# Surrogate-model predictions for possibly hypothetical materials (not first-principles results)

With ML-HSE06, we obtain for Bi₃Ga₂O₁₂Sc₃ in P1̄, triclinic a low-frequency dielectric constant of 33.6.

With ML-r²SCAN, we obtain for NaSbO3 in P-1 a low-frequency dielectric constant of 8.0.

With ML-r²SCAN, we obtain for GeNa₄O₃ in Cc, monoclinic a low-frequency dielectric constant of 8.1.

With ML-r2SCAN+rVV10, we obtain for Bi₂S₂Te in R3m, rhombohedral a low-frequency dielectric constant of 68.

With ML-r2SCAN+rVV10, we obtain for CsEuI3 in R3m a low-frequency dielectric constant of 7.1.

Calculations on Ga-1212 (Cu₂GaO₇Sr₂Y) with ML-r2SCAN and HSE06 yield a low-frequency dielectric constant of 13.4.

Calculations on BaGeIn₂S₆ in P1, triclinic with ML-r2SCANh yield a low-frequency dielectric constant of 13.8.

Calculations on BaCa₂H₁₄Ti₂ in I4/mmm, tetragonal with ML-r²SCAN yield a low-frequency dielectric constant of 12.4.

Calculations on AsCa₃LaSeTe₂ in R3m, rhombohedral with ML-r2SCAN and r2SCAN+rVV10 yield a low-frequency dielectric constant of 15.8.

With ML-r²SCAN, we obtain for CaLiN₄NdW in P2₁/c, monoclinic a low-frequency dielectric constant of 15.1.

Calculations on KFe4(PO4)3 in P21/c with ML-r2SCAN+U and HSE06 yield a low-frequency dielectric constant of 8.1.

Calculations on GeHf₂O₆ in P4₂/mnm, tetragonal with ML-HSE06 yield a low-frequency dielectric constant of 22.4.

Calculations on MgO₆Ru₂ in P3̄1m, trigonal with ML-PBEsol+U yield a low-frequency dielectric constant of 29.2.

Calculations on K2Li2P2O7 in C2/c with ML-r²SCAN yield a low-frequency dielectric constant of 6.39.

Calculations on β-Cu₃Fe₄O₂₄V₆ with ML-r2SCAN+U yield a low-frequency dielectric constant of 14.3.

With ML-r²SCAN, we obtain for BaMo₂O₁₁S₂ in Cmc2₁, orthorhombic a low-frequency dielectric constant of 9.7.